These calculated values have been blurred a little, so none is exact

zincblende GaAs [F-43m, cubic], (Se_As + Se_As) complex; approximate HSE (remark: the host may rearrange around Se_As–Se_As(0); at or just beyond a band edge in HSE06); transition level above valence band (+2/0): 0.68 eV
C [Fd-3m, cubic], O diffusing interstitially, diamond-cubic, net charge 0; approximate r²SCAN; migration barrier (in all three dimensions): 3.35 eV
wurtzite AlN [P63mc], Sc on Al's site next to a vacancy of Al; approximate HSE (remark: Sc_Al–v_Al can rearrange into a lower defect; v_Al can rearrange into a lower defect); binding energy (positive if they attract) (Sc_Al(0) + v_Al(0) → Sc_Al–v_Al(0)): -0.29 eV
Si [Fd-3m, cubic], C diffusing interstitially, diamond-cubic, net charge 0; approximate HSE; migration barrier (in all three dimensions): 0.85 eV
α-GaN, (Vac_N + H_i) complex; approximate HSE (remark: the atom fills the vacancy); binding energy (positive if they attract) (Fermi level at mid-gap): 0.62 eV
alpha-quartz SiO2, (C_Si + O_i) complex; approximate HSE; transition level above valence band (+1/0): 2.13 eV
h-BN [P6_3/mmc, hexagonal], (B_N + Vac_N) complex; approximate HSE; binding energy (positive if they attract) (Fermi level at mid-gap): 1.78 eV
4H-SiC [P63mc], Cl on C's site next to interstitial N; approximate HSE (remark: N_i can rearrange into a lower defect); binding energy (positive if they attract) (Fermi level at mid-gap): 1.59 eV
YF3 [Pnma, orthorhombic], P diffusing interstitially, orthorhombic, singly negative; approximate r²SCAN; migration barrier (along [0 1 0]): 0.99 eV
WSe2 [P6_3/mmc, hexagonal], Sn diffusing interstitially, bulk 2H, doubly positive; approximate HSE (remark: r2SCAN's barrier changed by -0.26 eV from the smaller supercell to the larger, so it may not be converged in the cell's size); migration barrier (within the (0 0 1) plane): 0.98 eV
monoclinic ZrO2 [P2_1/c, monoclinic], (Cl_O + Nb_Zr) complex; approximate HSE; transition level above valence band (0/-1): 4.93 eV
TiN [Fm-3m, cubic], diffusion of the Zn_Ti-Vac_Ti complex, rock-salt; approximate r²SCAN; migration barrier (in all three dimensions): 3 eV
HfZrO4 [Pc, monoclinic], (Ga_Hf + N_O) complex, ordered alloy; approximate HSE; binding energy (positive if they attract) (Ga_Hf(-1) + N_O(+2) → Ga_Hf–N_O(+1)): 1.39 eV
rutile TiO2 [P4_2/mnm, tetragonal], (Ga_Ti + Mg_Ti) complex; approximate HSE (remark: sensitive to the host's soft mode; the host may rearrange around Ga_Ti–Mg_Ti(+2)); binding energy (positive if they attract) (Ga_Ti(+1) + Mg_Ti(0) + h⁺ → Ga_Ti–Mg_Ti(+2)): 0.08 eV
cubic Sc2O3 [Ia-3], Mg on Sc's site next to N on O's site; approximate HSE; transition level above valence band (-1/-2): 2.57 eV
Al2O3 [R-3c, rhombohedral], diffusion of the Ca_Al-Vac_Al complex, corundum, net charge -4; approximate r²SCAN (remark: 2 of the search's elastic bands or relaxations gave no result, which could hide a lower path; The guest and the vacancy have formal charges of one sign, so they may repel, and be kept together only by the definition); migration barrier (within the (0 0 1) plane): 2.41 eV
zincblende GaP, (N_P + Te_P) complex; approximate HSE (remark: the host may rearrange around N_P–Te_P(-1)); binding energy (positive if they attract) (N_P(0) + Te_P(+1) + 2 e⁻ → N_P–Te_P(-1)): 0.77 eV
zincblende SiGe [F-43m, cubic], (C_Si + C_Si) complex, ordered alloy; approximate HSE (remark: C_Si–C_Si can rearrange into a lower defect; C_Si(0) can rearrange into a lower defect); binding energy (positive if they attract) (C_Si(0) + C_Si(0) → C_Si–C_Si(0)): -0.27 eV
wurtzite ZnO, (In_Zn + Si_Zn) complex; approximate HSE; binding energy (positive if they attract) (between neutral defects): -0.98 eV
HfO2 [P21/c], Be migration by the interstitial mechanism, monoclinic, charge +2; approximate HSE; migration barrier (along [0 0 1]): 0.16 eV
Ga2O3 [C2/m, monoclinic], Al diffusing interstitially, β-phase, triply positive; approximate HSE; migration barrier (along [0 0 1]): 0.68 eV
zincblende GaSb, (Te_Sb + Te_Sb) complex; approximate HSE; binding energy (positive if they attract) (Te_Sb(+1) + Te_Sb(+1) → Te_Sb–Te_Sb(+2)): 0.1 eV
InGaZnO4 [P2/m, monoclinic], W diffusing interstitially, ordered crystalline, net charge +6; approximate r²SCAN (remark: In r2SCAN a form with the displaced host atom further from the guest, or the host further rearranged, lies up to 2.0 eV below the lowest compact form); migration barrier (along [0 1 0]): 1.38 eV
CaF2 [Fm-3m, cubic], diffusion of the Al_Ca-Vac_Ca complex, fluorite-type, singly negative; approximate r²SCAN; migration barrier (in all three dimensions): 1.29 eV
BeO [P63mc], Ti migration by the interstitial mechanism, wurtzite, charge +4; approximate r²SCAN (remark: In r2SCAN another form that isn't compact lies up to 0.1 eV below the one that the barrier counts from); migration barrier (within the (0 0 1) plane): 2.03 eV
c-In2O3, (C_O + F_O) complex; approximate HSE (remark: the host may rearrange around C_O–F_O(+5); C_O–F_O(+5) may not be converged); transition level above valence band (+5/+3): 2.28 eV
hexagonal La2O3 [P-3m1], N on O's site next to a vacancy of La; approximate HSE; binding energy (positive if they attract) (N_O(0) + v_La(-3) → N_O–v_La(-3)): 0.22 eV
diamond-cubic Ge [Fd-3m, cubic], (S_Ge + H_i) complex; approximate HSE; binding energy (positive if they attract) (Fermi level at the conduction band's bottom): 1.37 eV
sinoite (Si2N2O), (F_O + O_N) complex; approximate HSE; binding energy (positive if they attract) (Fermi level at the valence band's top): -0.52 eV
beta-Si3N4 [P6_3/m, hexagonal], (C_Si + Hf_Si) complex; approximate HSE; binding energy (positive if they attract) (C_Si(-2) + Hf_Si(-1) → C_Si–Hf_Si(-3)): 1.84 eV
Ta [Im-3m], Ge migration by the vacancy mechanism, bcc, on Ta's site, paired with a vacancy of Ta; approximate r²SCAN; migration barrier (in all three dimensions): 0.7 eV
cubic CdTe, (P_Te + Vac_Cd) complex; approximate HSE (remark: the host may rearrange around P_Te–v_Cd(0); P_Te–v_Cd can rearrange into a lower defect); binding energy (positive if they attract) (between neutral defects): 0.89 eV